These calculated values have been blurred a little, so none is exact

| Compound | Symmetry | System | Method | Result |
|---|---|---|---|---|
| ZB InP | - | O–Sn defect pair (O(P)–Sn(In)) | approximate HSE | (2+/0) charge transition level above the VBM 0.63 eV |
| monoclinic ZrO2 | No. 14 | Zr-vacancy-assisted migration of Zr-site Ti, q = -4 | approximate r²SCAN | migration energy barrier along the [0 0 1] direction 1.7 eV |
| Ge-I | - | C–F defect pair (C(Ge)–F(i)) | approximate HSE | pairing energy (neutral defects, positive if bound) 0.59 eV |
| wurtzite ZnO | - | Ga–Mg defect pair (Ga(Zn)–Mg(Zn)) | approximate HSE | pairing energy (E_F at the CBM, positive if bound) 0.6 eV |